ML estimates for materials that may not exist.

## Al5Mn2Nb [I4/mmm, no. 139]
ML-r2SCAN results
Drude plasma energy ħΩ_p: 3.16 eV

## RuCo (210) [Pm-3m, no. 221]
ML-r2SCAN results
workfunction: 4.60 eV

## LiBe7N5 [P63/mmc], Be on N's site
ML-r2SCAN with HSE06 band edges results
remark: further charges may be stable
(0/+) donor level above the valence band: 2.27 eV

## SrMoGa2Ge [Imm2]
ML-r2SCAN results
Drude plasma energy ħΩ_p: 2.88 eV

## Zr6TeWO16 [Pm, no. 6]
ML-r2SCAN results
isotopically pure average lattice thermal conductivity at 300 K (r2SCAN, BTE): 3.8 W/m·K

## Zr0.65B0.25Te0.1 glass
ML-r2SCAN results
remark: a learned potential made the glass
volumetric mass density: 6.29 g/cm3

## ordered Ti2.5Zr0.5Bi [I4/mmm, no. 139]
ML-r2SCAN results
predicted Eg: 0.00 eV

## Li3Ca2YZnAs4 [P63mc]
ML-HSE06+D3 results
formation energy from the elements: -1.16 eV atom⁻¹

## Al2GaVO6 [R3], at 300 K
ML-r2SCAN+U results
monoisotopic lattice thermal conductivity: 12.0 W/m·K

## rhenium monosilicide contact to Ga2AsSb(110)
ML-r2SCAN with HSE06 band edges results
remark: this method failed a lab check
n-type SBH: 0.07 eV

## strontium germanate/sodium niobate interface (substrate: SrTiO3(001))
an ML model of a dielectric-dependent hybrid + SOC results
remark: this method failed a lab check
band offset CBM(NaNbO3) − CBM(SrGeO3): 1.03 eV

## bilayer ONBr
ML-r2SCAN+rVV10 results
remark: this method failed a lab check
reversible work of separation per unit interface area: 0.197 J m⁻²